Machine-learned estimates follow: all values approximate what the named method would give, and none is a calculation or measurement. Some random noise has been added.

Within ML-estimated r2SCAN, the separation energy per unit area (after relaxation, impurity kept on the side that minimizes the energy) for an interface holding Cl at 11.3 atoms per nm² between CuAu (101) and ZnF2 (110) (rutile type) (remark: not checked against measurements) comes to 0.3 J/m².
This section concerns a single P atom replacing Si at the buried interface of amorphous Zr0.9Y0.1O1.95-covered Si (100) (remark: an idealized interface; a learned potential made the glass), whose dopant segregation energy (positive if the dopant prefers the semiconductor interior to every interface site) in ML-estimated r2SCAN is -1.1 eV.
Checked the ML-estimated r2SCAN interfacial segregation energy (energy at the preferred interface site, taking the semiconductor interior as zero) for Ga occupying one Ge site in the interfacial region of NiGe (MnP type)/Ge (100) (remark: an idealized interface) and got -0.6 eV.
In this work, the interfacial segregation energy for a substitutional Al atom at the boundary between Si (100) and a film of amorphous SiO2 (remark: an idealized interface; a learned potential made the glass) at the ML-estimated r2SCAN level is -1.18 eV.
The value we adopt for the ML-estimated r2SCAN+rVV10 relaxed separation work of Bi (0001) on CoSi2 (111) (fluorite type) with a sheet density of 8.2e14 H atoms per cm² where the two meet (remark: this method has passed no lab check, and failed one on pairs that react) is about 0.7 J/m².
With ML-estimated r2SCAN+rVV10, the work of adhesion (energy per area to part the interface into relaxed surfaces, leaving the impurity where the energy is lower) for the Pd (111)-on-ZrO2 (210) (polar orthorhombic hafnia structure) interface carrying H at a dose of 3.4e14 cm^-2 (remark: this method failed a lab check: a work of adhesion's change between two substrates) is 1.4 J/m².
Based on ML-estimated HSE06, the complex binding energy (energy released on pairing) for neutral defects for the Pt–vacancy complex (Pt_i–V_Ti) in tetragonal strontium titanate (I4/mcm) is estimated at 8.3 eV.
Within ML-estimated r2SCAN, the energy of segregation (dopant at the optimal interface site minus dopant in the semiconductor) for the Nb_i defect at the interface between Ca and Ge (100) (remark: an idealized interface) comes to about -1.5 eV.
This section concerns the Ir (111)/TiN (110) (rock salt type) junction incorporating a sheet density of 1.0e15 S atoms per cm² (remark: not checked against measurements), whose work of separation after relaxation in ML-estimated r2SCAN is 1.92 J/m².
The entry for F at an interstitial site attached to the B2V cluster in diamond cubic silicon (remark: all defects neutral) records the ML-estimated HSE06 incremental interstitial binding energy as about 3.2 eV.
For the binding energy (positive if they attract) (between neutral defects) of Cr_Ga-Ti_Ga in zincblende GaAs, ML-estimated HSE06 yields 0.5 eV.
With ML-estimated r2SCAN, the interface segregation energy (referenced to the dopant inside the semiconductor, negative if the best interface site attracts it) for a single C atom replacing Ge at the interface between Y5Ge3 and Ge (111) (remark: an idealized interface) is about -0.5 eV.
